# Predictions of a model fitted to DFT for possibly hypothetical materials (not calculations)

Calculations on La$_{2}$Co$_{2}$Ni(100) surface (C2/m) with ML-r²SCAN yield a work function of 2.47 eV.
With ML-r²SCAN, we obtain for amorphous W71Si24Al5 (remark: a learned potential made the glass) a formation energy of 0.19 eV atom⁻¹.
With ML-r²SCAN, we obtain for CoRu$_{3}$Al$_{4}$(100) surface (I4/mmm) a work function of 4.76 eV.
With ML-r²SCAN, we obtain for CdBi$_{6}$Te$_{3}$H$_{6}$Se$_{5}$ (P4$_{2}$) a hole effective mass of 0.70 m₀.